Estimates for ideal, clean interfaces

Q: What does ML-predicted r2SCAN+rVV10 give for I-42m Ag2ZnSnS4(001) on I4/mmm Na2HgO2(001)?
A: The work of separation per unit area is 0.54 J/m².

Task: estimate the ML-predicted r2SCAN+rVV10 result for I-42m Cu2CdSnTe4(001) on F-43m ScAuSn(100).
Answer: work of separation per unit area 1.74 J/m²

Q: What does ML-predicted r2SCAN+rVV10 give for Ru₄Si₃(010) (Pnma)/YNi₂(111) (Fd3̄m)?
A: The work of separation per unit area is 3.42 J/m².

Task: estimate the ML-predicted r2SCAN+rVV10 result for P63/mcm Sc5Si3(0001) on Fm-3m RaF2(111) (remark: this method failed a lab check: work of separation).
Answer: work of separation per unit area 1.4 J/m²

Task: estimate the ML-predicted r2SCAN+rVV10 result for Nb₃Al₂C(110) (P4₁32)/technetium(0001) (P6₃/mmc).
Answer: work of separation per unit area 4.35 J/m²

Q: What does ML-predicted r2SCAN+rVV10 give for cobalt(0001) (P6₃/mmc)/zirconia(001) (P4₂/nmc) (remark: this method failed a lab check: work of separation)?
A: The work of separation per unit area is 1.4 J/m².

Q: What does ML-predicted r2SCAN+rVV10 give for TaMoN(001) (P4/nmm)/zinc gallate (100) (Fd3̄m) (remark: this method failed a lab check: work of separation)?
A: The work of separation per unit area is 2.57 J/m².

Q: What does ML-predicted r2SCAN+rVV10 give for ZrIr₃(110) (Pm3̄m)/gallium oxide (100) (C2/m) (remark: this method failed a lab check: work of separation)?
A: The work of separation per unit area is 1.63 J/m².

Q: What does ML-predicted r2SCAN+rVV10 give for beryllium oxide (0001)A (P6₃mc)/distrontium silicide (100) (Pnma)?
A: The work of separation per unit area is 1.29 J/m².

Q: What does ML-predicted r2SCAN+rVV10 give for MnIr(110) (P4/mmm)/beryllium oxide (101̄0) (P6₃mc) (remark: this method failed a lab check: work of separation)?
A: The work of separation per unit area is 1.42 J/m².

Task: estimate the ML-predicted r2SCAN+rVV10 result for Cmcm LaRh(001) on Pmc21 ScAlN2(100) [wurtzite (11-20)] (remark: this method failed a lab check: work of separation).
Answer: work of separation per unit area 1.9 J/m²

Task: estimate the ML-predicted r2SCAN+rVV10 result for Pm-3m NbIr3(100) on I4/mcm SrS2(112) (remark: this method failed a lab check: work of separation).
Answer: work of separation per unit area 2.57 J/m²